Task: estimate the ML-r2SCAN result for Be2SnSiSb4 (I-4).
Answer: r2SCAN-BTE orientationally averaged lattice thermal conductivity at 300 K in the isotopically pure limit 29.3 W/(m·K)

Q: What does ML-r2SCAN give for NaGdPo<sub>2</sub> (R-3m)?
A: The r2SCAN-BTE orientationally averaged lattice thermal conductivity at 300 K in the isotopically pure limit is 1.88 W/(m·K).

Task: estimate the ML-r2SCAN result for ZnHfWO<sub>6</sub> (R3) (T = 300 K).
Answer: κ<sub>L</sub> (isotopically pure) 3.4 W/(m·K)

Task: estimate the ML-r2SCAN result for LaTiO<sub>2</sub>N (Imma) (T = 300 K).
Answer: κ<sub>L</sub> (isotopically pure) 3.8 W/(m·K)

Task: estimate the ML-r2SCAN result for Ho<sub>2</sub>SiO<sub>4</sub>(CO<sub>3</sub>) (Cm) (T = 300 K).
Answer: κ<sub>L</sub> (isotopically pure) 4.6 W/(m·K)

Q: What does ML-r2SCAN+rVV10 give for Cs<sub>5</sub>HgP<sub>2</sub>Cl<sub>17</sub> (P3<sub>2</sub>) (temperature: 300)?
A: The r2SCAN-BTE orientationally averaged lattice thermal conductivity at 300 K in the isotopically pure limit is 0.321 W/(m·K).

Task: estimate the ML-r2SCAN+rVV10 result for Ag2ZnGeTe4 (I-4) (at 300 K).
Answer: κ<sub>L</sub> (isotopically pure) 1.22 W/(m·K)

Task: estimate the ML-r2SCAN result for Hf3Zr2Ti3O16 (Immm) (at 300 K).
Answer: κ<sub>L</sub> (isotopically pure) 3.5 W/(m·K)

Task: estimate the ML-r2SCAN result for Rb<sub>8</sub>Ta<sub>6</sub>O<sub>19</sub> (I4/m) (T = 300 K).
Answer: κ<sub>L</sub> (isotopically pure) 0.64 W/(m·K)

Task: estimate the ML-r2SCAN+rVV10 result for Ba2Si4Te3Se7 (Cc).
Answer: r2SCAN-BTE orientationally averaged lattice thermal conductivity at 300 K in the isotopically pure limit 0.35 W/(m·K)

Q: What does ML-r2SCAN give for Sr2YNbO6 (P21/c) (at 300 K)?
A: The κ<sub>L</sub> (isotopically pure) is 2.86 W/(m·K).

Task: estimate the ML-r2SCAN result for ZnInErO<sub>4</sub> (Imma) (T = 300 K).
Answer: κ<sub>L</sub> (isotopically pure) 10.6 W/(m·K)

Q: What does ML-r2SCAN give for Pb<sub>7</sub>Np<sub>4</sub>O<sub>19</sub> (C2/m) (T = 300 K)?
A: The κ<sub>L</sub> (isotopically pure) is 1.24 W/(m·K).

Task: estimate the ML-r2SCAN+rVV10 result for Hg<sub>2</sub>CdI<sub>6</sub> (P-62m) (T = 300 K).
Answer: κ<sub>L</sub> (isotopically pure) 0.314 W/(m·K)

Q: What does ML-r2SCAN give for Mg<sub>4</sub>Te<sub>3</sub>Se (Pmn2<sub>1</sub>) (T = 300 K)?
A: The κ<sub>L</sub> (isotopically pure) is 8.7 W/(m·K).

Task: estimate the ML-r2SCAN result for Mg<sub>2</sub>TaN<sub>3</sub> (P2<sub>1</sub>/c).
Answer: r2SCAN-BTE orientationally averaged lattice thermal conductivity at 300 K in the isotopically pure limit 8.9 W/(m·K)